Neural-network predictions for known or invented materials

We ran ML-DFT (r2SCAN) on Sr5(AsO4)3Cl apatite and found that its phonon contribution to the Helmholtz free energy (T = 600 K) is -78 meV atom⁻¹.